Compound & Space group & System & Method & Remark & Result \\
\hline
N in the Cu matrix (T = 900 K) & - & - & ML-DFT-r2SCAN & - & free energy of segregation to grain boundaries -0.56 eV \\
hafnium tin niobium oxide (Hf2Sn4Nb2O13) & C2, No. 5 & O_Hf center & ML-DD-RSH-CAM & further charges may be stable & transition level above valence band (0/-1) 1.15 eV \\
Li(110) on Ni2Si(101) (Co2Si structure) & - & - & ML-r2SCAN+rVV10 & this method failed a lab check & work of separation 2.46 J/m² \\
Sr-terminated SrVO3(001) covered by Pt(111) & - & - & ML-r2SCAN+rVV10 & this method failed a lab check & work of separation 1.46 J/m² \\
scandium titanium oxide (ScTi2O) & P4/nmm, No. 129 & (001) surface & ML-DFT-r2SCAN & - & adsorption energy of H by r2SCAN -0.07 eV \\
Sb2TeSe2(0001) [R3m]/InP(110) [F-43m] interface, lattice match 3 & - & - & ML-r2SCAN+rVV10 with HSE06 band edges & - & valence offset (film less substrate) 0.17 eV \\
silver cadmium tin telluride (Ag2CdSnTe4) & I-42m, No. 121 & (102) surface & ML-r2SCAN+rVV10 & - & ionization energy 5.31 eV \\
YNbO4 & C2/c & Cu on Nb's site & ML-DD-RSH-CAM & further charges may be stable & transition level above valence band (0/-1) 1.77 eV \\
Th2MgSi3 & Fmmm & - & ML-DFT-r2SCAN & - & bulk modulus 99 GPa \\
bismuth strontium tin oxide (Bi2SrSnO6) & R3, No. 146 & at 300 K & ML-DFT-r2SCAN & - & isotopically pure lattice thermal conductivity 1.86 W/(m K) \\
CuGaS2(101) [I-42d]/Rb2PtC2(10-10) [P-3m1] interface & - & - & ML-r2SCAN+rVV10 with HSE06 band edges & - & valence offset (film less substrate) -1.79 eV \\
amorphous Al0.6Ge0.29Si0.11O1.035N0.443 & - & - & ML-r2SCAN+rVV10 & a learned potential made the glass & density 3.63 g/cm³ \\
BaCl2(100) [Pnma]/MgTa2O6(100) [P42/mnm] interface & - & - & ML-r2SCAN+rVV10 with HSE06 band edges & - & valence offset (film less substrate) 0.04 eV \\
NaScSnN2 & P63mc & - & ML-DFT-r2SCAN & - & electronic permittivity by r2SCAN 7.48 \\
SrYAu2Zn2 & P3m1 & (11-20) surface & ML-RPBE & - & adsorption energy of C by RPBE 2.97 eV \\
Fm-3m Al(111) on R-3c ScBO3(10-14), fit 2 & - & - & ML-r2SCAN+rVV10 with HSE06 band edges & this method failed a lab check & electron barrier 1.55 eV \\
ordered Sc0.2In0.8N & I4/m, No. 87 & Sc_i migration, ion charge: 3, path: the easiest & ML-HSE06 on a learned potential's paths & - & migration barrier 1.72 eV \\
Sn2As2P5Pt5 & P-3m1, No. 164 & - & ML-DFT-r2SCAN & - & shear modulus 50 GPa \\
intermetallic Mg2Ir9Zn & P4/mmm, No. 123 & - & ML-DFT-r2SCAN & - & formation energy -0.13 eV/atom \\
Cd3VBr8 & R-3m & - & ML-r2SCAN+U+rVV10 & - & hole mass 9.1 m_e \\
crystalline MoWC2/a-Al2O3 interface & - & - & ML-DFT-r2SCAN & a learned potential made the glass; this method failed a lab check & effective work function 4.19 eV \\
niobium chromium iron carbide (Nb3CrFe2C6) & P-3m1, No. 164 & - & ML-r2SCAN, quasi-harmonic to first order & - & mean linear thermal expansion at 300 K by r2SCAN 7.0 10⁻⁶/K \\
SiS2(100) [Ibam]/Sc2O2S(0001) [P63/mmc] interface & - & - & ML-r2SCAN+rVV10 with HSE06 band edges & - & valence offset (film less substrate) -1.24 eV \\
B30H30O4 & P-1 & - & ML-r2SCAN+rVV10 & - & mean electron effective mass 6.9 m_e \\